A fitted model's guesses for real and hypothetical materials.

When C on As's site in SrCaZn2As3 [C2/m] (in the growth that favours it most) is calculated with ML-r²SCAN+rVV10 with HSE06 band edges (remark: further charges may be stable), the formation energy with the Fermi level at midgap is 3.1 eV.

When the point defect Zr_Y in Cu2 Ge1 Se14 Si1 Y6 [R-3] (at the chemical potential limit most favorable to the defect) is calculated with ML-r²SCAN with HSE06 band edges (remark: further charges may be stable), the formation energy with the Fermi level at midgap is 0.7 eV.

We ran ML-r²SCAN with HSE06 band edges on the point defect O_i in hydroxyl topaz (Al2SiO4(OH)2) [Pna2_1] (at the chemical potential limit most favorable to the defect) (remark: further charges may be stable) and found that its formation energy with the Fermi level at midgap is 3.1 eV.

When the point defect La_Ca in calcium metaphosphate [Cc] (at the chemical potential limit most favorable to the defect) is calculated with ML-r²SCAN with HSE06 band edges (remark: further charges may be stable), the formation energy with the Fermi level at midgap is 0.5 eV.

We ran ML-r²SCAN+rVV10 with HSE06 band edges on Cu-site Dy in monoclinic Cu₂CdSnTe₃S [Cm] (growth conditions giving the lowest defect formation energy) (remark: further charges may be stable) and found that its formation energy with the Fermi level at midgap is 2.7 eV.

We ran ML-r²SCAN+rVV10 with HSE06 band edges on N on Sb's site in Ca2CdSb2 [Pnma] (in the growth that favours it most) (remark: further charges may be stable) and found that its formation energy with the Fermi level at midgap is 1.9 eV.

We ran ML-r²SCAN+rVV10 with HSE06 band edges on the point defect W_Mo in Mo1 Se4 W1 [P4_2/mmc] (at the chemical potential limit most favorable to the defect) (remark: further charges may be stable) and found that its formation energy with the Fermi level at midgap is 0.0 eV.

When the point defect Al_i in As1 Cr7 Mg16 N24 [Pm] (at the chemical potential limit most favorable to the defect) is calculated with ML-r²SCAN with HSE06 band edges (remark: further charges may be stable), the formation energy with the Fermi level at midgap is 3.4 eV.

We ran ML-r²SCAN with HSE06 band edges on the point defect Mg_Cu in As1 Cu1 Ga2 S2 [I-4m2] (at the chemical potential limit most favorable to the defect) (remark: further charges may be stable) and found that its formation energy with the Fermi level at midgap is 0.2 eV.

We ran ML-r²SCAN with HSE06 band edges on the point defect Si_Se in copper zinc silicon selenide [P-42_1m] (at the chemical potential limit most favorable to the defect) (remark: further charges may be stable) and found that its formation energy with the Fermi level at midgap is 2.2 eV.

When the point defect B_i in S3 Se1 Zn4 [R3m] is calculated with an ML model of the study of a defect (r²SCAN, against HSE06's band edges) (remark: further charges may be stable), the defect formation energy for a midgap Fermi level, minimized over the allowed atomic chemical potentials is 4.3 eV.

We ran ML-r²SCAN+rVV10 with HSE06 band edges on the point defect V_Te in Mg1 Te2 Zn1 [P-4m2] (at the chemical potential limit most favorable to the defect) (remark: further charges may be stable) and found that its formation energy with the Fermi level at midgap is 2.6 eV.